Formula	Space group	System	Method	Remark	Result
Cu3Au(111) on YVO4(100) (zircon structure)	-	-	ML-r2SCAN+rVV10 with HSE06 band edges	-	Schottky barrier Φ_n 0.42 eV
AuLa3Zn2	P4/mmm, No. 123	-	ML-r2SCAN	-	modulus of elasticity in shear 22.6 GPa
tetragonal PbTiO3(100)/hexagonal ZnS(0001)B [4H polytype] heterojunction, fit 3	-	-	ML-r2SCAN+rVV10 with HSE06 band edges	-	valence band offset ΔE_v (positive if lower in ZnS) 0.37 eV
Al2BMn	Cmcm, No. 63	-	ML-r2SCAN	-	electron-phonon resistivity at 300 K 35.3 μΩ·cm
Ga0.625In0.375As/In0.625Ga0.375As0.75Sb0.25 heterojunction (substrate: AlP(001))	-	-	ML-HSE06 with spin–orbit coupling	this method failed a lab check	conduction band offset ΔE_c (positive if lower in In0.375Ga0.625As) -0.23 eV
KYFe(CN)6	P-31c	(10-12) surface, from the bulk band edges	ML-r2SCAN	-	IP 6.18 eV
GaN with an a-Zr0.7Be0.3O1.7 overlayer	-	-	ML-r2SCAN with hybrid band edges	a learned potential made the glass; this method failed a lab check	CBO (Zr0.7Be0.3O1.7 relative to GaN) 1.55 eV
Al15Hf7MgO40P	Pm, No. 6	-	ML-HSE06	-	estimated energy gap 6.16 eV